Values estimated by a neural network for known or invented materials.

tetragonal PdNb₄Ra₂Ba₂O₁₁ in P4mm by ML-DFT (r2SCAN) → permittivity at 633 nm (ε1) 2.2
La2MgAl4Sb3 in P-43m by ML-DFT (r2SCAN) → permittivity at 633 nm (ε1) -1.8
orthorhombic TaNi₃Sr in Imma by ML-DFT (r2SCAN) → permittivity at 633 nm (ε1) 0.1
tetragonal Al₃Rh₄ScSr₂ in P4̄m2 by ML-DFT (r2SCAN) → permittivity at 633 nm (ε1) -1.7
tetragonal Bi₂Lu₂K₂S in I4/mmm by ML-r2SCAN+rVV10 → permittivity at 633 nm (ε1) 9.5
orthorhombic CoW₃ in Immm by ML-DFT (r2SCAN) → permittivity at 633 nm (ε1) 2.1
orthorhombic Cu₄SrGe₂ in Cmmm by ML-DFT (r2SCAN) → permittivity at 633 nm (ε1) -3.3
tetragonal Ag₇ErP₂ in I4/mmm by ML-DFT (r2SCAN) → permittivity at 633 nm (ε1) 2.2
hexagonal CoTe₂ in P6₃mc by ML-r2SCAN+rVV10 → permittivity at 633 nm (ε1) 3.6
tetragonal Pd₈Sb₂Hf in P4/mmm by ML-DFT (r2SCAN) → permittivity at 633 nm (ε1) -2.1
LiCa8Sc7Pt8 in Pnma by ML-DFT (r2SCAN) → permittivity at 633 nm (ε1) -5.5
Ca5Pt2As in I4/mcm by ML-DFT (r2SCAN) → permittivity at 633 nm (ε1) 3.2
tetragonal AlPt₂YSi in P4/nmm by ML-DFT (r2SCAN) → permittivity at 633 nm (ε1) -5.2
Pt2Au3Al in Cmmm by ML-DFT (r2SCAN) → permittivity at 633 nm (ε1) -6.5
Ni8SbAs7 in F-43m by ML-r2SCAN+rVV10 → permittivity at 633 nm (ε1) -5.8
monoclinic Al₂FeSc₃ in P2/m by ML-DFT (r2SCAN) → permittivity at 633 nm (ε1) 2.7